crystalline W3TiN4 on top of amorphous Al2O3, interfacial oxygen 2 nm⁻² by ML-r2SCAN (remark: a learned potential made the glass; this method failed a lab check) -> effective work function 4.16 eV
SrxCa1−xTiO3 (x = 0.5)/LaxY1−xScO3 (x = 0.5) heterojunction, (001) orientation, at the in-plane lattice constant of KTa0.25Nb0.75O3 by an ML model of a dielectric-dependent hybrid with spin–orbit coupling (remark: this method failed a lab check) -> electron barrier from the first layer into the second 2.60 eV
KNbO3/BaxPb1−xHfO3 (x = 0.5) heterojunction, (001) orientation, at the in-plane lattice constant of LaYO3 by an ML model of a dielectric-dependent hybrid with spin–orbit coupling (remark: this method failed a lab check) -> electron barrier from the first layer into the second 1.88 eV
Cd2N7NbTi7 (P-6m2, no. 187) by ML-r2SCAN -> bulk modulus 211 GPa
melt-quenched amorphous Ag17Ge39P38Se6 (at.%) by ML-r2SCAN+rVV10 (remark: a learned potential made the glass) -> formation energy 0.10 eV/atom
CeH2LaS2(10-11) surface (P-6m2, no. 187) by ML-PBEsol -> surface energy 0.89 J/m²
GaN with an amorphous HfMgO3 overlayer by ML-r2SCAN with hybrid band edges (remark: a learned potential made the glass; this method failed a lab check) -> electron barrier 1.75 eV
FeGa2Ir(331) surface (Fm-3m, no. 225) by ML-r2SCAN -> work function 4.61 eV
CuN32Ni15Th16 (Immm, no. 71), neutral N-site vacancy (VN), nitrogen-rich environment by ML-r2SCAN -> formation energy 0.09 eV
CdCu2HfPo4 (I-42m, no. 121), Cu on the Cd site (CuCd) by ML-HSE06 (remark: further charges may be stable) -> transition level above valence band (0/-1) 0.01 eV
film of Zn (0001) on KBr (110) (rock salt structure) by ML-r2SCAN+rVV10 (remark: this method failed a lab check) -> work of separation 0.34 J/m²
SiO2/HfO2 (amorphous, oxide dipole layer with In/Ta = 75/25) by ML-r2SCAN (remark: a learned potential made the glass; this method failed a lab check; the HfO2 is largely crystalline) -> threshold shift -0.116 V
Ag3NbS4 (P-43m, no. 215), substitutional P on the S site (PS), under the most favorable growth conditions for the defect by ML-r2SCAN with HSE06 band edges (remark: further charges may be stable) -> formation energy with Fermi level in mid gap 2.26 eV
BaBi2Pd3 (P-4m2, no. 115) by ML-r2SCAN -> predicted band gap 0.00 eV
Li4MnO6Ta (C2, no. 5) by ML-r2SCAN+U and HSE06 -> electronic permittivity 3.88
NiAl14 (P42/mnm), (100) surface by ML-r2SCAN -> surface energy 1.04 J/m²
KErO2 (R-3m), N on O's site, in the growth that favours it most by ML-r2SCAN with HSE06 band edges (remark: further charges may be stable) -> formation energy with Fermi level in mid gap 1.83 eV
YSe contact to H-terminated diamond (111) by ML-r2SCAN with HSE06 band edges (remark: this method failed a lab check) -> electron barrier 4.29 eV
Co4GaGeSi2(011) surface (Pm, no. 6) by ML-RPBE -> adsorption energy of H by RPBE -0.39 eV
ZnSb (P63/mmc) by ML-r2SCAN -> resistivity at 300 K 21.0 μΩ cm
melt-quenched amorphous As50Te41Se9 (at.%) by ML-r2SCAN (remark: a learned potential made the glass) -> static dielectric constant 21.8
Al8Ba5O35P12 (P-31c, no. 163) by ML-r2SCAN+U -> shear modulus 40.5 GPa
As4Na8Ti (Fd-3m, no. 227), F interstitial defect (F_i) by an ML model of the study of a defect (r2SCAN, against HSE06's band edges) (remark: further charges may be stable) -> defect's formation energy in mid-gap, under the growth that favours it 0.69 eV
Cs2O11Zr5(100) surface (P21/m, no. 11) by ML-r2SCAN+U+rVV10 -> ionization potential 4.33 eV